Machine-learning estimates, not calculations

At the ML-r²SCAN+rVV10 level, a film of FePt(101) on Ca2SiO4(100) (remark: this method failed a lab check: work of separation) shows a work of separation of 0.56 J/m².

According to ML-r²SCAN+rVV10, Pm-3m MgAu(100) on Fm-3m Ag(111) has a work of separation of 2.1 J/m².

At the ML-r²SCAN+rVV10 level, the Cu(001)/SiC(110) (zinc blende structure) interface (remark: this method failed its lab check) shows a work of separation of 2.88 J/m².

At the ML-r²SCAN+rVV10 level, the Co(0001)/PdSi(011) (MnP structure) interface (remark: this method has passed no lab check, and failed one on pairs that react) shows a work of separation of 3.3 J/m².

According to ML-r²SCAN+rVV10, Cmcm ZrSi(010) on P4/mmm TaRu(101) has a work of separation of 3.87 J/m².

According to ML-r²SCAN+rVV10, a film of Ta2C(0001) on BaAl2Te4(100) (remark: this method failed a lab check: work of separation) has a work of separation of 2.02 J/m².

According to ML-r²SCAN+rVV10, a film of Zr2InN(10-10) on YPd3(110) has a work of separation of 2.36 J/m².

At the ML-r²SCAN+rVV10 level, a film of ZrH2(101) on AgAlSe2(103) (remark: this method failed a lab check: work of separation) shows a work of separation of 1.36 J/m².

According to ML-r²SCAN+rVV10, a film of ScB2(11-20) on hexagonal BN(0001) (remark: this method failed a lab check: work of separation) has a work of separation of 0.46 J/m².

According to ML-r²SCAN+rVV10, a film of TiIr3(100) on ZrIr3(100) has a work of separation of 7.53 J/m².

According to ML-r²SCAN+rVV10, a film of Y4C5(010) on TaSe3(001) has a work of separation of 1.97 J/m².

At the ML-r²SCAN+rVV10 level, a film of Bi(0001) on BaO2(001) (remark: this method failed a lab check: work of separation) shows a work of separation of 0.36 J/m².

According to ML-r²SCAN+rVV10, a film of NiSi(011) on HgCdO2(100) (remark: this method failed a lab check: work of separation) has a work of separation of 1.77 J/m².

According to ML-r²SCAN+rVV10, Pm-3m ScRh3(110) on Pnnm PtGe2(010) has a work of separation of 3.59 J/m².

At the ML-r²SCAN+rVV10 level, Im-3m Ta(110) on Pnma PtGe(001) shows a work of separation of 3.86 J/m².

At the ML-r²SCAN+rVV10 level, Cmcm NbB(001) on I4/mmm Na2HgO2(001) (remark: this method failed a lab check: work of separation) shows a work of separation of 2.21 J/m².